Machine-learning estimates, not calculations

corundum (Al2O3), C substituting for O paired with a S atom occupying an O site; estimated HSE06 (remark: shallow levels aren't counted); 0/-1 level below the conduction band minimum 3.57 eV
β-Ga2O3, Na_Ga-V_Ga pair; ML-estimated HSE06 (remark: shallow levels aren't counted); transition level below conduction band (-1/-3) 1.84 eV